Surrogate-model predictions

α-aluminium oxide, N(O)-C(i) complex by ML-predicted HSE06 → binding energy (positive if they attract) (N_O(0) + C_i(+1) → N_O–C_i(+1)) 2.82 eV